All values below are estimates from a machine-learned model of what the named method would give, not calculations or measurements. Some random noise has been added.

Going by ML-predicted r²SCAN+rVV10, the work of adhesion (energy per area to part the interface into relaxed surfaces, leaving the impurity where the energy is lower) for the Cu (001)/FeSi-type CoSi (110) junction incorporating Cl at an areal density of 7.4 nm^-2 (remark: this method has passed no lab check, and failed one on pairs that react) should be 0.5 J/m^2.
Method: ML-predicted r2SCAN meta-GGA; property: relaxed separation work (lower of the values for leaving the impurity on the film or on the substrate); structure: Pd (001) bonded to rutile-type RuO2 (101) with 12.3 C atoms per square nanometre in between (remark: not checked against measurements); value: 1.7 J/m^2.
Density functional theory with ML-predicted r2SCAN meta-GGA puts the solute segregation energy (energy with the dopant at its preferred interface site less that with it in the semiconductor) for substitutional S sitting between the ScB2 (relaxed from COD 1510831) film and the Si (100) surface (remark: an idealized interface) at -3.2 eV.
The table lists the ML-predicted HSE06 hybrid DFT binding energy (positive if they attract) (between neutral defects) for Au on Ge's site next to interstitial Mn in zinc-blende SiGe (F-43m, an ordered alloy) as 1.81 eV.
Question: For substitutional zirconium on the aluminum site complexed with substitutional tungsten on the aluminum site in alpha-aluminium oxide (R-3c), what is the binding energy (positive if they attract) (between neutral defects) in ML-predicted HSE06 hybrid DFT? Answer: 1.8 eV.
The ML-predicted r2SCAN meta-GGA data give the bulk-to-interface transfer energy (dopant energy at the best interface site minus that in the semiconductor) for the Zn_Si substitutional defect located at the Si (100)/YIn3 boundary (remark: an idealized interface) as -2.2 eV.
